Predictions of a model fitted to DFT for known or invented materials.

(12-32) rhombohedral InMnF3 surface (space group #161) by ML-r2SCAN+rVV10 => surface energy 0.46 J/m²
triclinic BaIr6B4 (space group #1) by ML-r²SCAN => estimated band gap 0.00 eV
rhombohedral CdAg6F8 (space group #148) by ML-r²SCAN => electron effective mass 0.45 electron masses
amorphous Si20Sb12Te47Se21 by ML-r2SCAN+rVV10 (remark: a learned potential made the glass) => density 4.61 g/cm³
monoclinic KCo(SiO3)2 (space group #4) by ML-HSE => estimated band gap 3.46 eV
hexagonal KCoH3 (space group #194) by ML-r²SCAN => bulk modulus 37.7 GPa
trigonal Sc2ZrRu3 (space group #164) by ML-r²SCAN => estimated band gap 0.00 eV
(012) orthorhombic Sc4TiNb5N6 surface (space group #25) by ML-r²SCAN => surface energy 2.17 J/m²
In6Sn (space group R-3), (01-12) surface by ML-r²SCAN => work function 3.96 eV
a-SrO–SiO2–GeO2 (43 mol% SrO, 37 mol% SiO2, 20 mol% GeO2) by ML-r2SCAN+rVV10 (remark: a learned potential made the glass) => density 3.80 g/cm³
tetragonal UNi2P2 (space group #139) by ML-HSE => estimated band gap 0.00 eV
interface of In0.4375Al0.5625As0.25Sb0.75 with Ga0.25Al0.75Sb on In0.1875Al0.8125Sb(001) by ML-HSE06+SOC (remark: this method failed a lab check) => electron barrier from the first layer into the second 0.32 eV
(100) monoclinic SrZr3Cr10 surface (space group #14) by ML-r²SCAN => surface energy 1.36 J/m²
cubic Nb3Al2C(110) contact on orthorhombic AlGaN2(010) [wurtzite (10-10)] by ML-r2SCAN+rVV10 with HSE06 band edges (remark: this method failed a lab check) => electron barrier 1.76 eV
tetragonal Y2Ga10Ni21Rh (space group #139) by ML-r²SCAN => shear modulus 71 GPa
cubic CuI(110)/trigonal AlAsO4(01-12) heterojunction by ML-r2SCAN+rVV10 with HSE06 band edges => valence offset (film less substrate) 3.75 eV
a-Ge10As18Te66Se6 (at.%) by an ML model of a learned potential => density 5.32 g/cm³
a-Ge19As12Te30Se39 (at.%) by ML-r2SCAN+rVV10 (remark: a learned potential made the glass) => density 4.74 g/cm³
a-La2O3–WO3–ZrO2–HfO2 (53.8 mol% La2O3, 29.2 mol% WO3, 9.2 mol% ZrO2, 7.7 mol% HfO2) by ML-r²SCAN (remark: a learned potential made the glass) => static dielectric constant 22.5
monoclinic NiF2 (space group #14), for T = 300 K by ML-r²SCAN => isotopically pure lattice thermal conductivity 13.0 W/(m K)
tetragonal Ca2Ni4GaGe3 (space group #115) by ML-r²SCAN => plasma frequency 4.69 eV
a-As14Sb17Te60Se9 (at.%) by ML-HSE (remark: a learned potential made the glass) => estimated gap without tail states 1.24 eV
monoclinic ordered K0.5Na0.5InHg2Se4 (space group #4) by ML-r²SCAN => formation energy -0.65 eV per atom
Pb(001) on rutile-structured TiO2(100) by ML-r2SCAN+rVV10 with HSE06 band edges => electron barrier 0.32 eV